A fitted model's guesses

[ML-r2SCAN with HSE06 band edges] monoclinic Y5ScN6 in C2/m, monoclinic, magnesium replacing scandium (remark: further charges may be stable): transition level above valence band (0/-1) = 0.0 eV
[ML-r2SCAN+D3] a-Se0.73Sn0.1Sb0.1Mg0.07 (remark: a learned potential made the glass): formation energy = -0.2 eV/atom
[ML-r2SCAN+rVV10] a-P0.93Te0.04Ta0.03 (remark: a learned potential made the glass): formation energy = 0.0 eV/atom
[ML-r2SCAN meta-GGA] amorphous SiO2/HfO2 with an oxide layer of 50% In and 50% U (remark: a learned potential made the glass; this method failed a lab check; the HfO2 is largely crystalline): threshold shift = -0.13 V